{"formula": "CrCo4Zn3", "sg": "P4/mmm", "xc": "ML-DFT (r2SCAN)", "predicted energy band gap [eV]": 0.00}